# Values estimated by a neural network for possibly hypothetical materials (not simulated directly)

ML-r²SCAN predicts that Cu3NbSe2Te2 [Cmm2, #35] (calculated at 300 K) has an ω at 90% κph accumulation of 68 cm⁻¹.

ML-r²SCAN+U predicts that TaVF6 (101) [P-1, #2] has an average surface stress (fxx + fyy)/2 (positive in tension) of 0.2 N/m.

ML-HSE06 gives a N-for-O substitution (NO) in Ba2Ti3O8 [C2/m, #12] (remark: further charges may be stable) a (0/-) level's depth below the conduction band minimum of 2.8 eV.

ML-r²SCAN gives Au6Si5 [Ibam] a Pugh's ratio B/G of 3.9.